Learned estimates of DFT results for possibly hypothetical materials (not simulated directly).

At the ML-r2SCAN+rVV10 level, a neutral Ga vacancy (V<sub>Ga</sub>) in Ga<sub>3</sub>Na<sub>3</sub>Te<sub>4</sub>S<sub>2</sub> (C2, No. 5) (gallium chemical potential at its upper limit) shows a defect formation energy of 3.0 eV.
According to ML-r2SCAN, a neutral Sr vacancy in Sr2Cu4In3 (Cmce) (Sr-rich) has a defect formation energy of 1.8 eV.
According to ML-r2SCAN, a neutral O vacancy (V<sub>O</sub>) in Co<sub>2</sub>SbSO<sub>6</sub> (P2<sub>1</sub>/c, No. 14) (oxygen chemical potential at its upper limit) has a defect formation energy of 3.1 eV.
At the ML-r2SCAN level, a neutral Ga vacancy (V<sub>Ga</sub>) in Ga<sub>2</sub>Pt<sub>3</sub>Pd<sub>4</sub> (P-3m1, No. 164) (gallium chemical potential at its upper limit) shows a defect formation energy of 2.9 eV.
At the ML-r2SCAN level, a neutral Al vacancy (V<sub>Al</sub>) in AlPd<sub>8</sub>Sb<sub>2</sub> (Immm, No. 71) (aluminum chemical potential at its upper limit) shows a defect formation energy of 3.1 eV.
According to ML-r2SCAN, a neutral Tl vacancy in Rb2Tl4O7 (P-31m) (Tl-rich) has a defect formation energy of 4.7 eV.
At the ML-r2SCAN level, a neutral Pb vacancy (V<sub>Pb</sub>) in Pb<sub>2</sub>O<sub>3</sub> (P2<sub>1</sub>/c, No. 14) (lead chemical potential at its upper limit) shows a defect formation energy of 4.5 eV.
At the ML-r2SCAN level, a neutral Ag vacancy in Ag2CdIn2Se5 (Cm) (Ag-rich) shows a defect formation energy of 0.4 eV.
At the ML-r2SCAN+rVV10 level, a neutral Li vacancy (V<sub>Li</sub>) in TaLiO<sub>3</sub> (Cmcm, No. 63) (lithium chemical potential at its upper limit) shows a defect formation energy of 5.2 eV.
According to ML-r2SCAN+U, a neutral Mg vacancy (V<sub>Mg</sub>) in MgLaS<sub>2</sub> (P4/mmm, No. 123) (magnesium chemical potential at its upper limit) has a defect formation energy of 0.1 eV.
According to ML-r2SCAN, a neutral O vacancy (V<sub>O</sub>) in BaZn<sub>2</sub>As<sub>2</sub>O<sub>8</sub> (P2<sub>1</sub>/c, No. 14) (oxygen chemical potential at its upper limit) has a defect formation energy of 2.5 eV.
At the ML-r2SCAN level, a neutral O vacancy (V<sub>O</sub>) in GaYO<sub>3</sub> (Pnma, No. 62) (oxygen chemical potential at its upper limit) shows a defect formation energy of 5.9 eV.
According to ML-r2SCAN, a neutral Ga vacancy (V<sub>Ga</sub>) in Ga<sub>5</sub>Ag<sub>2</sub>Zn<sub>4</sub> (P2/m, No. 10) (gallium chemical potential at its upper limit) has a defect formation energy of 0.1 eV.
At the ML-r2SCAN level, a neutral O vacancy in PbRuO3 (Pnma) (O-rich) shows a defect formation energy of 3.1 eV.
At the ML-r2SCAN+rVV10 level, a neutral Se vacancy (V<sub>Se</sub>) in Cs<sub>2</sub>GeSe<sub>4</sub> (C2/m, No. 12) (selenium chemical potential at its upper limit) shows a defect formation energy of 0.7 eV.
At the ML-r2SCAN level, a neutral N vacancy (V<sub>N</sub>) in Hf<sub>2</sub>Ge<sub>3</sub>N<sub>4</sub> (P6<sub>3</sub>/mmc, No. 194) (nitrogen chemical potential at its upper limit) shows a defect formation energy of 2.0 eV.
According to ML-r2SCAN, a neutral O vacancy (V<sub>O</sub>) in Sc<sub>3</sub>PrO<sub>6</sub> (Ia-3, No. 206) (oxygen chemical potential at its upper limit) has a defect formation energy of 6.6 eV.
At the ML-r2SCAN level, a neutral O vacancy (Vac<sub>O</sub>) in V<sub>2</sub>CaO<sub>6</sub> (Pbcn, No. 60) (oxygen chemical potential at its upper limit) shows a defect formation energy of 3.1 eV.
At the ML-r2SCAN+rVV10 level, a neutral Cl vacancy in Rb6HgRu2Cl18 (R-3c) (Cl-rich) shows a defect formation energy of 1.2 eV.
At the ML-r2SCAN level, a neutral Ba vacancy in Ba4La4YInGe (I4/mmm) (Ba-rich) shows a defect formation energy of 1.1 eV.
At the ML-r2SCAN level, a neutral B vacancy (V<sub>B</sub>) in Be<sub>2</sub>MnB<sub>2</sub> (P-6m2, No. 187) (boron chemical potential at its upper limit) shows a defect formation energy of 1.0 eV.
According to ML-r2SCAN, a neutral O vacancy (Vac<sub>O</sub>) in Y<sub>2</sub>VO<sub>8</sub>As (P2<sub>1</sub>/c, No. 14) (oxygen chemical potential at its upper limit) has a defect formation energy of 2.3 eV.
According to ML-r2SCAN, a neutral O vacancy in HfZr3Zn8O16 (Pbca) (O-rich) has a defect formation energy of 4.8 eV.
At the ML-r2SCAN level, a neutral O vacancy (V<sub>O</sub>) in Pd<sub>3</sub>Cd<sub>2</sub>O<sub>8</sub> (R-3m, No. 166) (oxygen chemical potential at its upper limit) shows a defect formation energy of 1.9 eV.